Neural-network predictions for possibly hypothetical materials (not simulated directly):

With ML-DFT (r2SCAN), we obtain for As4Ga6Ge3N8Zn3 (C2) a predicted band gap Eg of 0.92 eV. With ML-r2SCAN+rVV10, we obtain for Cu(111) on Sr-ended SrZrO3(101) (orthorhombic perovskite structure) (remark: this method failed a lab check) an ideal work of separation of 1.00 J m-2. Calculations on the a-SiO2/gadolinium oxide/a-HfO2 heterostructure with an interlayer cation sheet density of 10.9×10¹⁴ cm⁻² with ML-DFT (r2SCAN) (remark: a learned potential made the glass; this method failed a lab check; the HfO2 is largely crystalline) yield a ΔVT of -0.446 V. With an ML model of a dielectric-dependent hybrid + SOC, we obtain for the Ba0.5Ca0.5Zr0.75Sn0.25O3/BaTiO3 heterojunction on LaInO3(001) (remark: this method failed a lab check) a conduction band offset (BaTiO3 relative to Ba0.5Ca0.5Zr0.75Sn0.25O3) of -2.06 eV. With ML-r2SCAN+rVV10, we obtain for C2/m CuAl(001) on F-43m ZnS(110) (remark: this method failed a lab check) an ideal work of separation of 1.11 J m-2. Calculations on P3Sn4 (R-3m) with ML-DFT (r2SCAN) yield a ħω_p (r²SCAN) of 4.82 eV. With ML-DFT (r2SCAN), we obtain for Ga2Na4Sr (P4_2/mnm) a free-carrier plasma frequency of 2.91 eV. Calculations on Li2NiPt2S4 (Fmmm) with ML-hybrid DFT (HSE06) yield a predicted band gap Eg of 1.48 eV. With ML-hybrid DFT (HSE06), we obtain for CH4MoN2O4(01-12) (R-3m) (from the bulk band edges) an ionisation energy of 8.05 eV. Calculations on BeCdMo2O12Sr4(112) (I4/m) (from the bulk band edges) with ML-hybrid DFT (HSE06) yield an ionisation energy of 7.12 eV. Calculations on indium vacancy hopping in In3Sb3Se15Sr2 (P-1) (ion charge: 3, path: the easiest) with ML-r2SCAN+rVV10 on a learned potential's paths yield an activation barrier for hopping of 1.12 eV. With ML-DFT (r2SCAN), we obtain for AgInO5S (C2/c) a CBM effective mass of 0.43 m_e. Calculations on MgN2Ti(001) (P4/nmm) with ML-RPBE yield a N adsorption energy (RPBE) of 1.70 eV. Calculations on the Pt-terminated PtCoO2(0001)–Al(001) interface with ML-r2SCAN+rVV10 (remark: this method failed a lab check) yield an ideal work of separation of 5.83 J m-2. Calculations on In2SSb (P31m) with ML-r2SCAN+D4 yield an elastic shear modulus of 13.5 GPa. With ML-r2SCAN with HSE06 band edges, we obtain for Br on O's site in Sr6TiO8 (Fm-3m) (remark: further charges may be stable) a (+1/0) charge transition level above the VBM of 3.76 eV. With ML-r2SCAN+rVV10, we obtain for In2Mg2N9SbSi3 (Pc) an ε(0) of 9.4. Calculations on Ag2Sr2Te3(12-32) (R-3m) with ML-r2SCAN+rVV10 yield an ionisation energy of 4.58 eV. Calculations on a-Al0.9Zn0.1O1.45 deposited on Ga2AsSb with ML-r2SCAN with hybrid band edges (remark: a learned potential made the glass; this method failed a lab check) yield a conduction-edge offset (barrier for electrons) of 2.31 eV. Calculations on the beryllium–zinc anti-site defect pair in BeSe4Zn3 (I-42m) (charge: 0) with ML-r2SCAN+rVV10 yield an antisite pair formation energy (nearby sites) of 0.05 eV. Calculations on SSe5Sn4 (C2/m) with ML-r2SCAN+rVV10 yield an E_f of -0.39 eV atom⁻¹. Calculations on ThN(111) on top of CrO2(110) with ML-r2SCAN+rVV10 (remark: this method failed a lab check) yield an ideal work of separation of 5.72 J m-2. Calculations on TiNb2Si6 (I4/mmm) with ML-PBEsol + SOC yield a room-temperature resistivity of 16.6 micro-ohm cm. Calculations on Li4Mo6N2O3 (R-3m) with ML-DFT (r2SCAN) yield a free-carrier plasma frequency of 2.75 eV.